Neural-network predictions for known or invented materials.

ML-HSE06+SOC run on In0.75Al0.25P/Zn0.9375Mg0.0625S0.3125Se0.6875 on GaAs(001) (remark: this method failed a lab check) finished: band offset VBM(In0.75Al0.25P) − VBM(Zn0.9375Mg0.0625S0.3125Se0.6875) = 0.56 eV
ML-HSE06+SOC run on interface of GaSb0.8125As0.1875 with Cd0.5Mg0.5S0.3125Se0.3125Te0.375 on a (001) In0.75Al0.25As substrate (remark: this method failed a lab check) finished: band offset VBM(GaAs0.1875Sb0.8125) − VBM(Cd0.5Mg0.5S0.3125Se0.3125Te0.375) = 1.32 eV
ML-HSE06+SOC run on interface of AlSb0.125As0.875 with ZnS0.375Se0.3125Te0.3125 on a (001) In0.875Al0.125P substrate (remark: this method failed a lab check) finished: band offset VBM(AlAs0.875Sb0.125) − VBM(ZnS0.375Se0.3125Te0.3125) = 0.28 eV
ML-HSE06+SOC run on AlAs0.125Sb0.875/In0.25Ga0.75Sb on GaSb(001) (remark: this method failed a lab check) finished: band offset VBM(AlAs0.125Sb0.875) − VBM(In0.25Ga0.75Sb) = -0.60 eV
ML-HSE06+SOC run on MgS0.3125Te0.6875/ZnTe on MgS0.3125Te0.6875(001) (remark: this method failed a lab check) finished: band offset VBM(MgS0.3125Te0.6875) − VBM(ZnTe) = -0.85 eV
ML-HSE06+SOC run on interface of Ga0.625Al0.375As with AlP on a (001) GaAs substrate (remark: this method failed a lab check) finished: band offset VBM(Al0.375Ga0.625As) − VBM(AlP) = 0.72 eV
ML-HSE06+SOC run on CdSe0.0625Te0.9375/AlSb on Al0.375Ga0.625Sb(001) (remark: this method failed a lab check) finished: band offset VBM(CdSe0.0625Te0.9375) − VBM(AlSb) = -0.21 eV
ML-HSE06+SOC run on interface of GaAs with Hg0.25Mg0.75S0.3125Se0.6875 on a (001) GaSb substrate (remark: this method failed a lab check) finished: band offset VBM(GaAs) − VBM(Hg0.25Mg0.75S0.3125Se0.6875) = 1.41 eV
ML-HSE06+SOC run on interface of AlP with GaAs0.375P0.5625Sb0.0625 on a (001) GaAs substrate (remark: this method failed a lab check) finished: band offset VBM(AlP) − VBM(GaAs0.375P0.5625Sb0.0625) = -0.85 eV
ML-HSE06+SOC run on interface of GaAs with In0.1875Al0.8125As0.3125Sb0.6875 on a (001) GaSb substrate (remark: this method failed a lab check) finished: band offset VBM(GaAs) − VBM(In0.1875Al0.8125As0.3125Sb0.6875) = 0.23 eV
ML-HSE06+SOC run on interface of In0.5Al0.5As0.4375Sb0.5625 with GaSb on a (001) In0.375Al0.625As substrate (remark: this method failed a lab check) finished: band offset VBM(In0.5Al0.5As0.4375Sb0.5625) − VBM(GaSb) = -0.47 eV
ML-HSE06+SOC run on interface of InAs with Al0.9375In0.0625Sb on a (001) AlSb substrate (remark: this method failed a lab check) finished: band offset VBM(InAs) − VBM(In0.0625Al0.9375Sb) = -0.16 eV
ML-HSE06+SOC run on interface of In0.75Al0.1875Ga0.0625As with CdS on a (110) GaAs substrate (remark: this method failed a lab check) finished: band offset VBM(In0.75Al0.1875Ga0.0625As) − VBM(CdS) = 1.49 eV
ML-HSE06+SOC run on interface of In0.8125Al0.125Ga0.0625As with MgS on a (001) InP substrate (remark: this method failed a lab check) finished: band offset VBM(In0.8125Al0.125Ga0.0625As) − VBM(MgS) = 2.29 eV
ML-HSE06+SOC run on GaAs/Al0.375Ga0.625As on AlP(001) (remark: this method failed a lab check) finished: band offset VBM(GaAs) − VBM(Al0.375Ga0.625As) = 0.23 eV
ML-HSE06+SOC run on interface of Al0.4375In0.5625P with Ga0.8125In0.1875As on a (001) GaAs substrate (remark: this method failed a lab check) finished: band offset VBM(In0.5625Al0.4375P) − VBM(In0.1875Ga0.8125As) = -0.78 eV
ML-HSE06+SOC run on interface of In0.5Ga0.5As0.9375Sb0.0625 with Al0.5625In0.4375Sb on a (110) AlSb substrate (remark: this method failed a lab check) finished: band offset VBM(In0.5Ga0.5As0.9375Sb0.0625) − VBM(In0.4375Al0.5625Sb) = -0.25 eV
ML-HSE06+SOC run on interface of In0.0625Ga0.9375As0.625Sb0.375 with Sn on a (110) Ge substrate (remark: this method failed a lab check) finished: band offset VBM(In0.0625Ga0.9375As0.625Sb0.375) − VBM(Sn) = -0.18 eV
ML-HSE06+SOC run on interface of Ga0.5Al0.5As with Ga0.3125Al0.6875As on a (110) Ge substrate (remark: this method failed a lab check) finished: band offset VBM(Al0.5Ga0.5As) − VBM(Al0.6875Ga0.3125As) = 0.11 eV
ML-HSE06+SOC run on interface of Cd0.5Zn0.5S with Ga0.625In0.375As on a (110) GaAs substrate (remark: this method failed a lab check) finished: band offset VBM(Zn0.5Cd0.5S) − VBM(In0.375Ga0.625As) = -1.68 eV
ML-HSE06+SOC run on interface of GaP0.125As0.875 with Al0.8125Ga0.1875As0.875P0.125 on a (110) InP substrate (remark: this method failed a lab check) finished: band offset VBM(GaAs0.875P0.125) − VBM(Al0.8125Ga0.1875As0.875P0.125) = 0.44 eV
ML-HSE06+SOC run on interface of Al0.9375In0.0625P with Ga0.625Al0.375P on a (001) GaP substrate (remark: this method failed a lab check) finished: band offset VBM(In0.0625Al0.9375P) − VBM(Al0.375Ga0.625P) = -0.28 eV
ML-HSE06+SOC run on interface of Ga0.125Al0.875Sb with In0.9375Al0.0625Sb on a (001) GaSb substrate (remark: this method failed a lab check) finished: band offset VBM(Al0.875Ga0.125Sb) − VBM(Al0.0625In0.9375Sb) = -0.63 eV
ML-HSE06+SOC run on CdTe/Zn0.0625Cd0.9375Se0.125Te0.875 on CdTe(001) (remark: this method failed a lab check) finished: band offset VBM(CdTe) − VBM(Zn0.0625Cd0.9375Se0.125Te0.875) = 0.01 eV